Estimates, from a fitted model

Columns: ML-estimated Debye temperature θ_D [kelvin]; ML-estimated formation enthalpy [eV/at.]; ML-estimated bulk modulus [GPa]; ML-estimated thermal conductivity k [W/(m K)]
Co0.78Au0.22 (space group Fm-3m) 324 0.07 175 55
Nb₄DyS₈ 360 -1.5 99 2.8
RbHg6S4F5 153 -1.1 36.4 0.47
Ta₀.₂Li₀.₈P₀.₈₃ 334 -0.70 35.3 3.9
VSb (vanadium antimonide) 303 -0.22 84 9
TaGd6TcPt2 178 -0.58 74 2.5
CdSe₀.₉₅S₀.₀₅ 183 -0.73 54 4.6
GaLaSTeO 221 -2.0 50 1.6